Estimates, from a fitted model

# ML-estimated E_g [eV]; ML-estimated volume per atom [Å^3]; ML-estimated thermal conductivity [W/(m K)]; ML-estimated electronic dielectric constant
cubic Ge3As2S8 [P213]: 2.60 24.8 1.7 5.8
rhombohedral In2Se2.88Te0.12 [R-3m]: 1.54 26.9 1.0 8.3
Ca2Mg0.15Zn0.85Sb2: 0.71 27.8 1.2 11.2
Fe0.4Al0.6H4NF4: 4.37 8.76 2.1 2.08
Pb0.67La0.22Te0.75Ir0.25O3: 2.43 16.13 0.9 5.1
Tl3In2Ga3HgSe10: 1.97 27.8 0.40 7.1
Rb2MgH4: 4.72 18.65 2.5 2.95
orthorhombic selenium(II) bromide [Pnma]: 2.36 32.5 1.0 5.4
MgInH4S2F5: 4.64 12.87 1.4 2.52
La3B(SO)3 [P-1]: 2.61 18.56 2.1 5.3
HgCON: 3.56 16.52 1.5 3.76
RbBaAsS4: 2.93 28.8 1.0 4.22
Rb3Er3Mg2As6O23: 5.02 15.26 1.8 2.85
Cu1.95Zn0.88Cd0.22Sn0.96Se4: 1.01 23.2 2.9 8.8
Ba3MoN4: 2.04 20.6 2.2 5.6
LiGa2CoAgSe5: 1.89 23.2 1.2 6.2
Al4SnSe7 [Pc]: 2.97 25.9 1.0 5.9
ZnAg2O2 [P21/c]: 1.75 13.83 1.6 6.2
rhombohedral InSe0.13Te0.87 [R3m]: 0.62 30.8 0.79 12.3
Ba2SmCrCl10: 3.39 26.6 0.61 3.24
Sr2.94Nd0.06Bi1.06N0.97O0.05: 0.89 28.4 1.3 9.1
LiTaMoO6: 3.24 11.44 2.9 4.99
SiSSe: 2.61 26.3 4.6 4.59
Ho4Eu2MoI2O11: 2.34 16.37 2.3 4.38